Learned estimates of DFT results for real and hypothetical materials (not simulated directly).

[ML-r2SCAN+rVV10 with HSE06 band edges] PbTiO3(110) [Pm-3m] grown on SiSe2(010) [Ibam]: valence offset (film less substrate) = 0.31 eV
[ML-r2SCAN+rVV10 with HSE06 band edges] CaTiSiO5(100) [P21/c] grown on BN(110) [F-43m]: valence offset (film less substrate) = -2.22 eV
[ML-r2SCAN+rVV10 with HSE06 band edges] In2S3(001) [I41/amd] grown on NaHF2(11-20) [R-3m]: valence offset (film less substrate) = 4.19 eV
[ML-r2SCAN+rVV10 with HSE06 band edges] Fm-3m YN(100) on F-43m BAs(110): valence offset (film less substrate) = 0.52 eV
[ML-r2SCAN+rVV10 with HSE06 band edges] P63/mmc AgCoO2(10-10) on P3121 GeO2(10-10): valence offset (film less substrate) = 1.92 eV
[ML-r2SCAN+rVV10 with HSE06 band edges] P-4m2 CdZnTe2(001) [zincblende (100)] on P21/m TiS3(001): valence offset (film less substrate) = 0.88 eV
[ML-r2SCAN+rVV10 with HSE06 band edges] LiF(100) [Fm-3m] grown on Ag2SiS3(001) [P21/c]: valence offset (film less substrate) = -3.86 eV
[ML-r2SCAN+rVV10 with HSE06 band edges] Sr2PdO3(001) [Immm] grown on SiS2(100) [Ibam]: valence offset (film less substrate) = 2.59 eV
[ML-r2SCAN+rVV10 with HSE06 band edges] K2O(111) [Fm-3m] grown on MgB7(010) [Imma]: valence offset (film less substrate) = -0.84 eV
[ML-r2SCAN+rVV10 with HSE06 band edges] F-43m ScNiBi(110) on Fm-3m PbS(100): valence offset (film less substrate) = 0.94 eV
[ML-r2SCAN+rVV10 with HSE06 band edges] LiO(11-20) [P63/mmc] grown on TiO2(100) [P42/mnm], fit 3: valence offset (film less substrate) = -0.08 eV
[ML-r2SCAN+rVV10 with HSE06 band edges] Ca2PI(0001) [R-3m] grown on Ag3PS4(100) [Pmn21]: valence offset (film less substrate) = 0.46 eV
[ML-r2SCAN+rVV10 with HSE06 band edges] P-3m1 SnS2(0001) on Fmmm Cs2P3(111): valence offset (film less substrate) = -1.82 eV
[ML-r2SCAN+rVV10 with HSE06 band edges] Na2O(111) [Fm-3m] grown on ZnGa2S4(100) [I-4]: valence offset (film less substrate) = 2.32 eV
[ML-r2SCAN+rVV10 with HSE06 band edges] LaYO3(001) [Pnma] grown on Gd2Ti2O7(100) [Fd-3m] (remark: 4f levels left out): valence offset (film less substrate) = 0.52 eV
[ML-r2SCAN+rVV10 with HSE06 band edges] KPrS2(0001) [R-3m] grown on Bi2Te2S(0001) [R-3m] (remark: 4f levels left out): valence offset (film less substrate) = 0.84 eV